Estimates for ideal, clean interfaces

{"formula": "TiSi2(001) (Fddd)/PdCoO2(0001) (R-3m)", "xc": "estimated r2SCAN+rVV10", "separation work [J m⁻²]": 5.77}
{"formula": "TiSi(001) (Pnma)/Pt(111) (Fm-3m)", "xc": "estimated r2SCAN+rVV10", "separation work [J m⁻²]": 4.8}
{"formula": "Re(0001) deposited on Pd2Si(11−21) (Fe2P type)", "xc": "estimated r2SCAN+rVV10", "remark": "this method has passed no lab check, and failed one on pairs that react", "ideal work of separation (W_sep) [J m⁻²]": 4.16}
{"formula": "R-3m MoB2(01-12) on P63/mmc Mg(0001)", "xc": "estimated r2SCAN+rVV10", "separation work [J m⁻²]": 2.64}
{"formula": "ScSe(100) (Fm-3m)/SrZrO3(100) (Pm-3m)", "xc": "estimated r2SCAN+rVV10", "remark": "this method failed a lab check: work of separation", "separation work [J m⁻²]": 0.78}
{"formula": "Mo(110) deposited on CaTiO3(100) (orthorhombic perovskite type)", "xc": "estimated r2SCAN+rVV10", "remark": "this method failed a lab check: a work of adhesion's change between two substrates", "ideal work of separation (W_sep) [J m⁻²]": 1.96}
{"formula": "PtCoO2(0001) (R-3m)/PbSe(111) (Fm-3m)", "xc": "estimated r2SCAN+rVV10", "remark": "this method failed a lab check: work of separation", "separation work [J m⁻²]": 2.5}
{"formula": "Ta(110) (Im-3m)/MgTa2O6(100) (P42/mnm)", "xc": "estimated r2SCAN+rVV10", "remark": "this method failed a lab check: work of separation", "separation work [J m⁻²]": 2.09}
{"formula": "Pnma TiSi(001) on Pm-3m NbRh3(111)", "xc": "estimated r2SCAN+rVV10", "separation work [J m⁻²]": 3.85}
{"formula": "RhTe(10-11) (P63/mmc)/Ag3AsS4(010) (Pmn21)", "xc": "estimated r2SCAN+rVV10", "remark": "this method failed a lab check: work of separation", "separation work [J m⁻²]": 1.28}
{"formula": "SrAg5(11-21) (P6/mmm)/TaON(100) (P21/c)", "xc": "estimated r2SCAN+rVV10", "remark": "this method failed a lab check: work of separation", "separation work [J m⁻²]": 1.32}
{"formula": "RuAl(100) (Pm-3m)/BaO(100) (Fm-3m)", "xc": "estimated r2SCAN+rVV10", "remark": "this method failed a lab check: work of separation", "separation work [J m⁻²]": 1.52}
{"formula": "Pd3Te2(010) (Cmcm)/CuInSe2(110) (I-42d)", "xc": "estimated r2SCAN+rVV10", "remark": "this method failed a lab check: work of separation", "separation work [J m⁻²]": 0.93}
{"formula": "Cu(111) (Fm-3m)/Ta3S2(010) (Aem2)", "xc": "estimated r2SCAN+rVV10", "separation work [J m⁻²]": 1.05}
{"formula": "BAs(100) (F-43m)/CdO(100) (Fm-3m)", "xc": "estimated r2SCAN+rVV10", "separation work [J m⁻²]": 2.64}
{"formula": "P-3m1 PtTe2(0001) on P-6m2 MoP(10-11)", "xc": "estimated r2SCAN+rVV10", "separation work [J m⁻²]": 1.53}
{"formula": "Bi2Al4O9(010) (Pbam)/YScO3(100) (Pnma)", "xc": "estimated r2SCAN+rVV10", "separation work [J m⁻²]": 0.75}
{"formula": "Rh(001) deposited on LiAlO2(100) (γ-LiAlO2 type)", "xc": "estimated r2SCAN+rVV10", "remark": "this method failed a lab check: a work of adhesion's change between two substrates", "ideal work of separation (W_sep) [J m⁻²]": 0.94}
{"formula": "Ti3AlC(100) (Pm-3m)/Mo3B2(201) (P4/mbm)", "xc": "estimated r2SCAN+rVV10", "separation work [J m⁻²]": 4.22}
{"formula": "V(110) on TiSi-ended Ti5Si3(0001) (Mn5Si3 structure)", "xc": "estimated r2SCAN+rVV10", "remark": "this method has passed no lab check, and failed one on pairs that react", "ideal work of separation (W_sep) [J m⁻²]": 4.47}
{"formula": "ZrS3(001) (P21/m)/ZnGeN2(010) (Pna21)", "xc": "estimated r2SCAN+rVV10", "separation work [J m⁻²]": 0.35}
{"formula": "Ba2ZrO4(001) (I4/mmm)/KZnF3(100) (Pm-3m)", "xc": "estimated r2SCAN+rVV10", "separation work [J m⁻²]": 2.13}
{"formula": "SrMg(100) (Pm-3m)/Cr2AlC(10-10) (P63/mmc)", "xc": "estimated r2SCAN+rVV10", "separation work [J m⁻²]": 1.9}
{"formula": "BaNbO3(100) (Pm-3m)/RuB2(110) (Pmmn)", "xc": "estimated r2SCAN+rVV10", "separation work [J m⁻²]": 2.1}
{"formula": "AlGaN2(010) (Pmc21) [wurtzite (10-10)]/Ba2TiO4(010) (P21/c)", "xc": "estimated r2SCAN+rVV10", "separation work [J m⁻²]": 1.12}
{"formula": "Fd-3m LaNi2(110) on Cmcm Hf3AlN(010)", "xc": "estimated r2SCAN+rVV10", "separation work [J m⁻²]": 3.61}
{"formula": "PtSe2(0001) (P-3m1)/CoSi(100) (P213)", "xc": "estimated r2SCAN+rVV10", "separation work [J m⁻²]": 1.21}
{"formula": "Pm(0001) (P63/mmc)/NbC(100) (Fm-3m)", "xc": "estimated r2SCAN+rVV10", "separation work [J m⁻²]": 2.64}
{"formula": "HoRh(110) (Pm-3m)/Li(110) (Im-3m)", "xc": "estimated r2SCAN+rVV10", "separation work [J m⁻²]": 1.82}
{"formula": "Fd-3m ZrW2(110) on P63/mmc Cr2AlC(0001)", "xc": "estimated r2SCAN+rVV10", "separation work [J m⁻²]": 5.1}
{"formula": "MgSe(100) (Fm-3m)/NaYS2(10-14) (R-3m)", "xc": "estimated r2SCAN+rVV10", "separation work [J m⁻²]": 1.16}
{"formula": "Pca21 HfO2(100) on F-43m BAs(110)", "xc": "estimated r2SCAN+rVV10", "separation work [J m⁻²]": 0.98}